Surrogate-model predictions

Within ML-predicted r2SCAN+rVV10, a film of Ti2C (111) on LaRu2 (111) is found to have a separation work of 3.04 J m-2.